According to ML-DFT-HSE06, Li2AgHgF8 [P-1] has an estimated band gap of 2.4 eV.
At the ML-r²SCAN with HSE06 band edges level, cobalt substituting for silicon (Co_Si) in SiC (silicon carbide) [P6_3mc] (growth conditions most conducive to defect formation) (remark: further charges may be stable) shows a formation energy with Fermi level in mid gap of 3.8 eV.
At the ML-r²SCAN+rVV10 level, Ag2ZnSiO4 (010) [Pc] grown on BeTe (111)A [F-43m], coincidence cell 2 (remark: this method failed a lab check) shows a work of separation of 1.9 J/m².
According to ML-DFT-r2SCAN, a neutral cadmium vacancy (V_Cd) in spinel CdRh2O4 (at the Cd-rich extreme) has a defect formation energy of 3.0 eV.
At the ML-r²SCAN with HSE06's shift level, amorphous La9As11Ge6S74 (remark: a learned potential made the glass; this method failed a lab check) shows an estimated Tauc gap of 2.4 eV.
At the ML-DFT-r2SCAN level, Dy3Si2O6Cl5 [C2/m] (at 300 K) shows an isotopically pure lattice thermal conductivity of 1.7 W/(m K).
According to ML-DFT-r2SCAN, the (103) surface of MgZr4Zn7Pd6 [P4/mmm] has a work function of 4.1 eV.
According to ML-DFT-PBEsol, a (10-17)-oriented Hf4C3 surface [R-3m] has a surface energy of 2.1 J/m².
At the ML-RPBE level, a (3 3 1)-oriented Co2RuGa surface [Fm-3m] shows an adsorption energy of O by RPBE of -0.1 eV.
At the ML-DFT-r2SCAN level, La8O3S4 [C2/m] shows a plasma frequency of 2.4 eV.
At the ML-r²SCAN with HSE06's shift level, (Nb2O5)0.504(PbO)0.496 glass (remark: a learned potential made the glass; this method failed a lab check) shows an estimated Tauc gap of 3.9 eV.
According to ML-r²SCAN with HSE06 band edges, chlorine substituting for oxygen (Cl_O) in foordite (tin niobate) (growth conditions most conducive to defect formation) (remark: further charges may be stable) has a formation energy with Fermi level in mid gap of 1.4 eV.
According to ML-DFT-r2SCAN, Mg4Rh5Hg2 [I4/mmm] has a shear modulus of 47 GPa.
According to ML-DFT-r2SCAN, SrAlSN [Pca2_1] has an electronic permittivity of 4.6.
According to ML-DFT-r2SCAN, Ca7YBi4P28O32 [I222] has a shear modulus of 27 GPa.
According to ML-DFT-r2SCAN, Zr8Co2Pd [C2/m] has a plasma frequency of 2.2 eV.